A fitted model's guesses for possibly hypothetical materials

ML-r²SCAN run on LaIn2O4(011) surface in P2_1/c, No. 14, from the bulk band edges finished: conduction band minimum below the vacuum level = 3.20 eV
ML-r²SCAN run on Li3Hf8Fe2Sb3 in P-31m, No. 162 finished: maximum spin moment within an atomic sphere = 1.63 μB
ML-r2SCAN+rVV10 run on Sc2SnS4 in C2/m, No. 12, at 300 K finished: Γ_4ph as a percentage of Γ_total for heat-carrying phonons = 15.2
ML-r2SCAN shifted to the HSE06 gap run on K2Li4AsP in Pmm2 finished: threshold energy for direct absorption of 1 per micrometer = 1.99 eV
ML-r²SCAN run on Y2Pd3Zn in P6_3/mmc, No. 194 finished: unscreened free-electron (Drude) plasma energy = 3.75 eV
ML-r²SCAN run on BaAlSn in P6_3mc, No. 186 finished: reflectivity at 633 nm = 42.7 %
ML-optB86b-vdW run on La2CI2 in P-3m1, No. 164 finished: V/N = 31.9 Å3/atom
ML-r²SCAN run on MnAsS(100) surface in P2_1/c, No. 14 finished: predicted electronic band gap of the surface = 0.35 eV
ML-r²SCAN run on La2PdFe4Pt3 in P-4m2, No. 115 finished: mean ε2 over 800–2500 nm (interband only, no Drude term) = 39.3
ML-r²SCAN run on BaAl2S4 in Pmmn, at 300 K finished: 100 × κ_C/(κ_P + κ_C) = 4.4
ML-r²SCAN run on ZrIr2Pd in P4/mmm finished: unscreened free-electron (Drude) plasma energy = 5.55 eV
ML-r²SCAN run on Sc4TiNi10As7 in I4/m finished: reflectance at the local minimum of the reflection spectrum = 43.3 %
ML-r2SCAN+rVV10 shifted to the HSE06 gap run on Ca3SiS2F6 in P-3m1, No. 164 finished: predicted energy difference ΔE (absorption onset minus band gap) = 0.226 eV
ML-r²SCAN run on CaYPt2Zn2 in P-3m1 finished: largest intraband plasma frequency = 5.51 eV
ML-r²SCAN run on MnNbO4 in Cmmm, No. 65 finished: Θ_CW = -110 K
ML-r2SCAN+U run on LiCo2NO6 in Imma, No. 74 finished: maximum local magnetic moment = 1.42 μB
ML-r2SCAN+rVV10 run on Ca5MgSe6 in C2/m, No. 12 finished: formation energy with SOC = -2.15 eV atom⁻¹
ML-r2SCAN+U run on CuAs4Au3O13 in I4_1md, No. 109 finished: effective mass of holes in the c direction = 14.2 m_0
ML-r2SCAN with spin–orbit coupling run on Hg3O2Br2 in P21/c finished: linear spin-splitting coefficient of the conduction band = 0.0000 eV Å
ML-r2SCAN+rVV10 run on C24H18FCo2KO8 in P-1 finished: energy spacing of the two uppermost valence bands = 0.008 eV
ML-r2SCAN shifted to the HSE06 gap run on Cs3RhO3 in Cmcm, No. 63 finished: n (E ∥ c, λ = 589 nm) = 1.96
ML-r²SCAN run on Cd2Co3N in P6_3/mmc, No. 194 finished: visible light transmittance of a 10 nm film = 24.6 %
ML-r²SCAN run on BaCeN2 in Cccm, No. 66 finished: energy of the next same-spin conduction band above the lowest conduction band = 0.09 eV
ML-r²SCAN run on Ge4Ir5Pd8Pt3 in P2/c, No. 13 finished: elastic constant C13 = 174 GPa
ML-r²SCAN run on YPtGe4 in Cmcm finished: Re ε_r at 633 nm wavelength = -3.8
ML-r²SCAN run on Y3Hf2Co7 in R-3m, No. 166 finished: slope of ln(magnetic moment) vs. ln(volume) = 1.78
ML-r²SCAN run on Sr2VIn2 in C2/m, No. 12 finished: mean ε2 over 800–2500 nm (interband only, no Drude term) = 26.2
ML-r²SCAN run on ScCo2PRh9Pb in P3m1, No. 156 finished: elastic constant C44 = 57.5 GPa
ML-HSE06 run on Ag3Y3GeSe8 in R-3m, No. 166 finished: predicted lowest direct bandgap including spin-orbit interaction = 0.44 eV
ML-r²SCAN run on Ba2Sr4Mg3Ga2Si in Cmcm, No. 63 finished: elastic constant C13 = 15 GPa
ML-HSE06 with spin–orbit coupling run on Al0.4375Ga0.5625As0.75P0.25/GaAs1−xSbx (x = 0.625) grown on Ge(110) finished: predicted energy gap of Al0.4375Ga0.5625As0.75P0.25 = 1.96 eV
ML-r²SCAN run on Pd6Tl2H in P4/mmm, No. 123 finished: E_coh (SOC) = 3.60 eV atom⁻¹